Surrogate-model predictions for materials that may not exist

compound  symmetry  theory  refractive index at 589 nm (E ⊥ c)
MgNiSi<sub>4</sub>S<sub>10</sub>  P4/ncc, tetragonal  ML-r2SCAN+U shifted to the HSE06 gap  2.15